Estimates, from a fitted model

For each compound: ML-estimated static dielectric constant; ML-estimated thermal conductivity [W m⁻¹ K⁻¹]; ML-estimated incompressibility [GPa]; ML-estimated band gap [eV]
Ca2ZnSO6 = 11 2.0 90 5.9
H0.46V0.8Ti0.2O2 = 20 2.6 150 0.80
As11Li6Na15Sn3 = 14 1.3 29 0.9
Mg0.3Cr2.7O4 = 11 9 210 3.1
Ca3NiC2O8 = 10 2.5 100 4.3
CrScNbO6 = 29 4.3 180 2.2
P0.5Sb1.5S3 = 55 1.1 23 2.0
NaLiAlCrSe4 = 12 1.1 43 1.6
AgV0.98Cr0.02F6 = 8 0.9 20 2.3
Ag5As2O12 = 10 4.3 54 1.6
NdTaSnO6 = 22 4.0 160 4.0
Sr3CaNb2O9 = 33 2.1 120 3.9
ordered Cd0.5Zn0.5Cl2 = 6.7 1.3 21 5.5
SrClI = 9 0.8 31 5.9
Ba2CrPtO6 = 16 2.1 120 1.2
Mg2Os3O8 = 15 6.2 170 0.19
NdTiTaS6 = 41 1.3 60 0.74
Fe2GaCrS6 = 15 3.0 69 0.9
Te6FeLa4O = 23 1.0 52 0.62
AgHf2(NO4)3 = 9 1.5 52 3.7
NaBiSeO (P4/nmm) = 61 0.9 51 1.1
RbCl0.95F0.05 = 5.0 1.9 17 8.3
Y2CuRuSe6 = 17 1.3 72 0.55
Bi0.9Y0.1VO4 = 34 1.7 79 2.7
LiCuF3 = 7.0 2.5 56 3.7
MgBa3Se6 = 13 0.63 36 1.8
Rb3N = 8 1.3 10 1.1
Sr3Si6C6S6N14 = 6.7 2.9 32 4.8
SnAuS(PS4) = 13 1.3 25 2.0
Bi(TbO2)3 = 19 1.6 120 3.0
Co0.95Zn0.05F2 = 5.8 4.4 110 5.4
La2O3Fe2N0.1S1.9 = 21 2.5 100 1.7